# Output of a DFT surrogate for possibly hypothetical materials (not simulated directly)

Formula	Functional	Remark	Predicted Tauc gap [eV]
HfO2-ZrO2-K2O glass (molar ratio 65.2:26.1:8.7)	ML-r2SCAN with HSE06's shift	a learned potential made the glass; this method failed a lab check	5.3
ZrO2-HfO2-BaO-Al2O3 glass (molar ratio 62.5:22.9:10.4:4.2)	ML-r2SCAN with HSE06's shift	a learned potential made the glass; this method failed a lab check	5.3
Si0.69Hf0.31O0.71N0.86 glass	ML-r2SCAN with HSE06's shift	a learned potential made the glass; this method failed a lab check	4.0
Ge44Te24Se17Si15 glass	ML-r2SCAN with HSE06's shift	a learned potential made the glass; this method failed a lab check	0.7